Properties predicted by machine learning for materials that may not exist.

We ran ML-r²SCAN on MgZn2Te3 (P3) (at 300 K) and found that its lattice contribution to thermal conductivity in the isotopically pure limit is 10.1 W m-1 K-1.
We ran ML-r2SCAN with HSE06's shift on amorphous Co50Al29Hf21 oxide (remark: a learned potential made the glass; this method failed a lab check) and found that its estimated Tauc gap energy ET is 4.16 eV.
When Pm-3m NiAl(110) on C2/m Y2Si2O7(110) is calculated with ML-r2SCAN+rVV10 with HSE06 band edges (remark: this method failed a lab check), the φBn is 2.14 eV.
We ran ML-r2SCAN+rVV10 with HSE06 band edges on orthorhombic SrSnO3 (001)/monoclinic ScAl3N4 (010) [wurtzite (11-20)] and found that its hole barrier from SrSnO3 into ScAl3N4 is -1.52 eV.
We ran ML-r²SCAN on the (116) surface plane of AgPb2AsSe2 (I-4m2) and found that its specific surface energy is 0.25 J m-2.
We ran ML-r²SCAN on the Al3Ir/amorphous ZrO2 interface (remark: a learned potential made the glass; this method failed a lab check) and found that its Φm,eff is 3.65 eV.
We ran ML-r2SCAN with HSE06 band edges on the point defect F_{O} in HfSnSi2O7 (C2) (in the growth that favours it most) (remark: further charges may be stable) and found that its midgap formation energy is 1.22 eV.
When interstitial S in Si (Fd-3m) is calculated with ML-HSE (remark: further charges may be stable), the (0/+1) thermodynamic transition level above the valence band edge is 0.30 eV.
We ran ML-r2SCAN+U on Ba2Mo2O5 (Ima2) and found that its electron effective mass is 1.23 mₑ.
We ran ML-r2SCAN+U+rVV10 on C6H20CdBi2O12 (P-1) and found that its estimated band gap is 4.40 eV.
We ran ML-HSE06 with spin–orbit coupling on Ge0.90625Sn0.09375/Si0.8125Sc0.1875 on GaAs(110) (remark: this method failed a lab check) and found that its hole barrier from Ge0.90625Sn0.09375 into Si0.8125Sc0.1875 is 0.91 eV.
When Y2Sc2UP6 (C2/m) is calculated with ML-r2SCAN+rVV10, the mh is 0.77 mₑ.